Estimates, from a fitted model

# ML-estimated bulk modulus [GPa]; ML-estimated mean atomic volume [Å³]; ML-estimated total thermal conductivity [W m⁻¹ K⁻¹]; ML-estimated Debye characteristic temperature [K]; ML-estimated fusion temperature [K]
Ni2W2O7, 180 10.56 5.2 430 1773
GdZn3Ni0.022B0.418, 80 17.33 16.8 290 1269
pyrochlore Sm2Hf2O7, 170 13.51 1.94 460 2614
rhombohedral Li3BH6 (space group R-3), 18 8.82 3.42 550 582
TbSI, 25 32.8 1.58 170 1654
Fe0.07Zn0.93Se, 63 22.7 5.4 260 1570
K4Sn3F10, 21 18.67 1.06 230 673
monoclinic CoH2O7P2 (space group C2/c), 52 10.61 2.92 470 871
Ti3Si0.89Ge0.11C2, 180 12.01 36.4 780 2498
CuFeBO4, 130 9.82 6.1 510 1364
LaCo4P12, 150 14.35 9.0 610 1602
Tb2Pt2O7, 210 12.06 5.5 410 2028
monoclinic ScGaI (space group C2/m), 33 25.8 2.44 210 1305
Sr2BaCu2(YO4)2, 110 14.00 2.85 430 2028
monoclinic Cs2TcI6 (space group P2_1/c), 12 42.0 0.52 100 864
Au0.21Pd0.79Te2, 63 24.5 12.9 200 980